Surrogate-model predictions:

At the ML-r2SCAN+SOC level, Tl4GaAuBr2 (No. 139) shows a band gap E_g including spin-orbit coupling (r2SCAN) of 0.4 eV.
According to ML-r2SCAN meta-GGA, Sr2LaGaSn2Ru9 (No. 8) has an ε″ (interband, 2 eV) of 26.
At the ML-r2SCAN+rVV10 level, BaCd2Sb2 (P-3m1) shows a net magnetic moment μ of 0.00 μB per atom.
At the ML-HSE06 hybrid DFT level, K2U3PdO12 (No. 2) shows an estimated min. direct gap of 2.9 eV.
At the ML-r2SCAN with HSE06 band edges level, a hafnium-site vacancy in ordered Hf0.75Zr0.25O2 (No. 215) (at the chemical potential limit most favorable to the defect) (remark: further charges may be stable) shows a defect formation energy at the valence band maximum (q = +1) of 5.0 eV.
According to ML-r2SCAN meta-GGA, Sr2Au2Al3 (No. 12) has a minimum plasma energy ħω_p of 3.4 eV.
According to ML-r2SCAN meta-GGA, Ca2CdAs2 (Cmc21) (at 300 K) has a phonon thermal conductivity for a grain size of 100 nm of 1.4 W/(m·K).
At the ML-r2SCAN shifted to the HSE06 gap level, ordered BaMg0.5Zn0.5CuO3 (No. 1) shows a RI at 589 nm of 2.2.